Values estimated by a neural network for possibly hypothetical materials (not simulated directly):

ML-DFT (r2SCAN) run on tetragonal Ni3MnGd2Ge4 (P-4m2, #115) finished: largest magnetic moment from the spin density integrated over an atomic sphere = 7.0 μB
ML-r²SCAN+U run on monoclinic NbScNi2O6 (P2_1/c, #14) finished: largest magnetic moment from the spin density integrated over an atomic sphere = 1.7 μB
ML-DFT (r2SCAN) run on rhombohedral MgMn18Si4Ru (R3m, #160) finished: largest magnetic moment from the spin density integrated over an atomic sphere = 3.5 μB
ML-r²SCAN+U run on NiRa2F6 (C2/c) finished: largest magnetic moment from the spin density integrated over an atomic sphere = 1.7 μB